Machine-learning estimates, not calculations

ML-estimated r²SCAN+rVV10 predicts that CoGe (100) on a FeAl<sub>6</sub> (001) substrate has a work of separation W<sub>sep</sub> of 3 J m-2.

ML-estimated r²SCAN+rVV10 gives CuTe (001) on a LiF (100) substrate (remark: this method failed a lab check: work of separation) a work of separation W<sub>sep</sub> of 0.17 J m-2.